Predictions of a model fitted to DFT for real and hypothetical materials

* phosphorus zirconium oxide glass (P0.7Zr0.3O2.35): ML-r2SCAN meta-GGA (remark: a learned potential made the glass) low-frequency dielectric constant 7.7
* Ta-Y-O glass (cation ratio Ta:Y = 76:24): ML-r2SCAN meta-GGA (remark: a learned potential made the glass) low-frequency dielectric constant 18.7
* IGTO glass (In:Sn:Ga = 65:23:12): ML-r2SCAN meta-GGA (remark: a learned potential made the glass) low-frequency dielectric constant 15.4
* SiTaTiON glass (14 at.% Si, 9.7 at.% Ta, 8.8 at.% Ti, 62.8 at.% O and 4.7 at.% N): ML-r2SCAN meta-GGA (remark: a learned potential made the glass) low-frequency dielectric constant 11.2
* Se-Si-Sb-Te glass (24 at.% Si, 23 at.% Sb and 12 at.% Te, balance Se): ML-r2SCAN meta-GGA (remark: a learned potential made the glass) low-frequency dielectric constant 12.4
* As-Zr-Se glass (35 at.% Zr and 27 at.% Se, balance As): ML-r2SCAN meta-GGA (remark: a learned potential made the glass) low-frequency dielectric constant 21.0
* (Hf0.61Te0.19Si0.11Zr0.09)O2 glass: ML-r2SCAN meta-GGA (remark: a learned potential made the glass) low-frequency dielectric constant 16.4
* Se-Ga-Sb glass (29 at.% Ga and 15 at.% Sb, balance Se): ML-r2SCAN meta-GGA (remark: a learned potential made the glass) low-frequency dielectric constant 16.4
* amorphous Al43Si40K10B7 oxynitride with 15% N: ML-r2SCAN meta-GGA (remark: a learned potential made the glass) low-frequency dielectric constant 6.39
* amorphous Nb69Zr21Ge10 oxide: ML-r2SCAN meta-GGA (remark: a learned potential made the glass) low-frequency dielectric constant 20.6
* HfAlLaON glass (29.7 at.% Hf, 4.9 at.% Al, 3.4 at.% La, 42.1 at.% O and 19.8 at.% N): ML-r2SCAN meta-GGA (remark: a learned potential made the glass) low-frequency dielectric constant 21.7
* amorphous Ta43P32Nb25 oxide: ML-r2SCAN meta-GGA (remark: a learned potential made the glass) low-frequency dielectric constant 14.2
* silicon barium phosphorus oxide glass (Si0.67Ba0.21P0.12O1.85): ML-r2SCAN meta-GGA (remark: a learned potential made the glass) low-frequency dielectric constant 6.39
* tin niobium zinc oxide glass (Sn0.52Nb0.29Zn0.19O1.955): ML-r2SCAN meta-GGA (remark: a learned potential made the glass) low-frequency dielectric constant 16.7
* silicon yttrium aluminum oxide glass (Si0.71Y0.25Al0.04O1.855): ML-r2SCAN meta-GGA (remark: a learned potential made the glass) low-frequency dielectric constant 6.95
* YON glass (45.5 at.% Y, 27.3 at.% O and 27.3 at.% N): ML-r2SCAN meta-GGA (remark: a learned potential made the glass) low-frequency dielectric constant 20.8
* SiMgON glass (27.7 at.% Si, 13.7 at.% Mg, 37.5 at.% O and 21.1 at.% N): ML-r2SCAN meta-GGA (remark: a learned potential made the glass) low-frequency dielectric constant 7.8
* germanium lanthanum titanium scandium oxide glass (Ge0.4La0.24Ti0.19Sc0.17O1.795): ML-r2SCAN meta-GGA (remark: a learned potential made the glass) low-frequency dielectric constant 16.2
* amorphous Mg31Se44Te25: ML-r2SCAN meta-GGA (remark: a learned potential made the glass) low-frequency dielectric constant 15.8
* IGZO glass (Zn:Ga:In = 36:32:32): ML-r2SCAN meta-GGA (remark: a learned potential made the glass) low-frequency dielectric constant 13.7
* IGTO glass (In:Ga:Sn = 70:19:11): ML-r2SCAN meta-GGA (remark: a learned potential made the glass) low-frequency dielectric constant 15.3
* Ge-Se-As glass (29 at.% Se and 16 at.% As, balance Ge): ML-r2SCAN meta-GGA (remark: a learned potential made the glass) low-frequency dielectric constant 21.0
* amorphous Hf42Y22Zr21Al15 oxide: ML-r2SCAN meta-GGA (remark: a learned potential made the glass) low-frequency dielectric constant 18.9
* Se-Si glass (8 at.% Si, balance Se): ML-r2SCAN meta-GGA (remark: a learned potential made the glass) low-frequency dielectric constant 7.48